ML estimates for possibly hypothetical materials (not first-principles results)

formula & functional & remark & result \\
\hline
a-Si-Sr-Al-O (cation ratio Si:Sr:Al = 52:36:12) & ML-r2SCAN & a learned potential made the glass & estimated gap with tail states 4.33 eV \\
a-Y-Si-O (cation ratio Y:Si = 58:42) & ML-HSE06 & a learned potential made the glass & estimated gap with tail states 5.58 eV \\
amorphous S93Mg7 oxynitride with 32% N & ML-r2SCAN & a learned potential made the glass & estimated gap with tail states 2.99 eV \\
a-Si$_{26}$Mg$_{16.6}$O$_{35}$N$_{22.4}$ & ML-r2SCAN & a learned potential made the glass & estimated gap with tail states 3.27 eV \\
amorphous Ga12As6Te69Se13 & ML-r2SCAN+D3 & a learned potential made the glass & estimated gap without tail states 0.95 eV \\
amorphous Si69Ta31 oxynitride with 40% N & ML-HSE06 & a learned potential made the glass & estimated gap with tail states 3.23 eV \\
a-Ta-Sc-Si-O (cation ratio Ta:Sc:Si = 50:38:12) & ML-r2SCAN & a learned potential made the glass & estimated gap with tail states 3.83 eV \\
amorphous Si31Ge18S41Se10 & ML-HSE06 & a learned potential made the glass & estimated gap without tail states 2.44 eV \\
amorphous Si97Au3 oxynitride with 37% N & ML-r2SCAN & a learned potential made the glass & estimated gap with tail states 3.17 eV \\
a-Si$_{23.5}$Sr$_{14}$Ti$_{3.7}$O$_{39.4}$N$_{19.4}$ & ML-HSE06 & a learned potential made the glass & estimated gap with tail states 3.49 eV \\
amorphous gallium-germanium-tellurium (14 at.% Ga, 6 at.% Ge and 80 at.% Te) & ML-r2SCAN+D3 & a learned potential made the glass & estimated gap without tail states 0.91 eV \\
amorphous silicon-arsenic-tellurium-selenium (13 at.% Si, 21 at.% As, 57 at.% Te and 9 at.% Se) & ML-r2SCAN+D3 & a learned potential made the glass & estimated gap without tail states 1.17 eV \\
amorphous arsenic-selenium (45 at.% As and 55 at.% Se) & ML-HSE06 & a learned potential made the glass & estimated gap without tail states 2.15 eV \\
a-Al-Ti-O (cation ratio Al:Ti = 74:26) & ML-r2SCAN & a learned potential made the glass & estimated gap with tail states 3.15 eV \\
amorphous germanium-arsenic-selenium (8 at.% Ge, 12 at.% As and 80 at.% Se) & ML-r2SCAN+D3 & a learned potential made the glass & estimated gap without tail states 1.68 eV \\
a-Y$_{20}$Si$_{11.6}$Sc$_{8.4}$O$_{47.9}$N$_{12}$ & ML-HSE06 & a learned potential made the glass & estimated gap with tail states 4.27 eV \\
amorphous arsenic-tellurium-selenium (25 at.% As, 34 at.% Te and 41 at.% Se) & ML-HSE06 & a learned potential made the glass & estimated gap without tail states 1.65 eV \\
amorphous Y50Mg30Ta10As10 oxide & ML-HSE06 & a learned potential made the glass & estimated gap with tail states 4.86 eV \\
a-Si-Mg-La-Al-O (cation ratio Si:Mg:La:Al = 60:21:12:7) & ML-r2SCAN & a learned potential made the glass & estimated gap with tail states 4.36 eV \\
amorphous Ta56Ge44 oxynitride with 14% N & ML-HSE06 & a learned potential made the glass & estimated gap with tail states 3.85 eV \\
amorphous germanium-antimony-selenium-sulfur (25 at.% Ge, 18 at.% Sb, 8 at.% Se and 49 at.% S) & ML-HSE06 & a learned potential made the glass & estimated gap without tail states 2.30 eV \\
amorphous germanium-antimony-selenium (3 at.% Ge, 21 at.% Sb and 76 at.% Se) & ML-HSE06 & a learned potential made the glass & estimated gap without tail states 1.55 eV \\
amorphous Al62Si38 oxynitride with 34% N & ML-HSE06 & a learned potential made the glass & estimated gap with tail states 4.27 eV \\
amorphous Te53Al27Sr20 oxynitride with 11% N & ML-HSE06 & a learned potential made the glass & estimated gap with tail states 3.56 eV \\